Machine-learning estimates, not calculations

At the ML-estimated HSE06 level, a complex of an interstitial vanadium atom and an interstitial carbon atom in silicon (Si) shows an E_b for p-type limit, E_F = E_v (positive = bound) of 1.32 eV. At the ML-predicted HSE06 level, the W_In-Li_i pair in zinc-blende InP (remark: shallow levels aren't counted) shows a ε(+3/+2) above the valence band maximum of 0.27 eV. At the ML-r2SCAN level, the +2 state of interstitial Ge in LiTaO3 (rhombohedral) shows a diffusion barrier of 1.59 eV. At the surrogate HSE06 level, the nearest-neighbour configuration of a single Cl interstitial and a single K interstitial in 2H-WS2 shows a pair binding energy (Cl_i(+1) + K_i(+1) → Cl_i–K_i(+2)) of -0.15 eV. According to surrogate HSE06, a nearest-neighbor pair of the Cu vacancy and Ti at a Cu site in Cu2O (space group Pn-3m) has an energy lowering upon pairing, Ti_Cu(+1) + v_Cu(-1) → Ti_Cu–v_Cu(0) of 0.84 eV. At the surrogate HSE06 level, interstitial Fe beside a Si atom occupying a Sc site in bixbyite Sc2O3 shows a binding energy (positive if they attract) (Si_Sc(+1) + Fe_i(+1) → Si_Sc–Fe_i(+2)) of 0.42 eV. According to ML-estimated HSE06, F on O's site next to Li on In's site in bixbyite In2O3 (remark: shallow levels aren't counted) has a transition level above valence band (0/-1) of 0.92 eV. According to ML-estimated HSE06, a vacancy on the fluorine site beside a phosphorus atom occupying a calcium site in fluorite CaF2 (remark: shallow levels aren't counted) has a ε(+4/+2) above the valence band maximum of 2.95 eV. According to surrogate HSE06, a nearest-neighbor pair of a Si vacancy and substitutional Ca on the Si sublattice in alpha-quartz SiO2 (remark: shallow levels aren't counted) has a -3/-4 charge-state transition energy above the VBM of 6.21 eV. According to estimated HSE06, the P_N-Mn_i pair in wurtzite AlN (remark: shallow levels aren't counted) has a position of the +4/+3 level above the VBM of 0.09 eV. According to surrogate HSE06, a K atom at an interstitial site beside Zn in place of one Y atom in cubic Y2O3 has a complex binding energy, Zn_Y(0) + K_i(+1) → Zn_Y–K_i(+1) of 0.69 eV. At the estimated HSE06 level, the Na-on-La substitution and Ge at a site normally held by La on neighbouring sites in rhombohedral perovskite LaAlO3 shows a fixed-charge binding energy (q = 0) of 0.52 eV. At the estimated HSE06 level, a Na atom at an interstitial site beside a Se atom occupying an O site in rutile SnO2 (remark: shallow levels aren't counted) shows an energy of the +5/+3 transition above the valence band top of 0.23 eV. According to ML-estimated HSE06, the Ba_W-Ga_W complex in bulk 2H-WSe2 has a pair binding energy at total charge -1 of 1.28 eV. According to surrogate HSE06, a nearest-neighbor pair of Cl on the Ge site and a Bi atom occupying a Ge site in germanium (remark: shallow levels aren't counted) has a transition level above valence band (0/-1) of 0.7 eV. At the surrogate HSE06 level, Zr substituting for Zn paired with a vacant In site in crystalline InGaZnO4, with Ga and Zn ordered in rows shows a binding energy with pair and constituents neutral of 4.88 eV.